Estimates, from a fitted model

For each compound: ML-estimated Debye temperature [K]; ML-estimated maximum zone-centre phonon frequency [cm-1]; ML-estimated melting point [kelvin]
Sn0.17Pd0.4Pb0.83Se0.6: 160 176 880
Cr2 Ni1 Se4: 260 277 1200
Co1 Nb1 Ru1: 410 303 1800
C1 Mn1 O7 P1 Rb3: 310 1473 1100
Bi2 Ca2 Cl2 Ni2 O1: 180 466 1100
Cd2Os2C7: 380 1246 1600
As1 Ga1 Pd2: 220 227 1100
Eu2 Ir2 S7: 270 381 1600
La2 Ni9 Sn1: 330 276 1500
As3 K2 V3: 240 327 1500
Ni5 O1 Y12: 230 258 1200
Mn0.9Fe0.1: 420 299 1400
SePd2Ge: 210 241 1000
Fe0.63Rh1.37: 420 239 1800
Nd0.91Dy0.09: 160 126 1200
Co1 In5 La3 Na3 Pt9: 210 230 1400